{"compound": "NaMg5V2O8", "space_group": "#12", "method": "ML-r2SCAN+U", "bulk elastic modulus [GPa]": 163}
{"compound": "LiC8", "space_group": "I4132", "method": "ML-r²SCAN", "bulk elastic modulus [GPa]": 180}